# Properties predicted by machine learning for real and hypothetical materials

We ran an ML model of a dielectric-dependent hybrid + SOC on the junction between SrHfO3 and PbHf0.5Ti0.5O3, coherently strained to (001)-oriented LaGaO3 (remark: this method failed a lab check) and found that its conduction band offset ΔEc (positive if lower in SrHfO3) is -1.81 eV. We ran an ML model of a dielectric-dependent hybrid + SOC on the junction between β-Al1.25Ga0.75O3 and β-Al0.5In0.5GaO3, coherently strained to (−201)-oriented β-Ga2O3 (remark: this method failed a lab check) and found that its conduction band offset ΔEc (positive if lower in β-Al1.25Ga0.75O3) is -0.94 eV.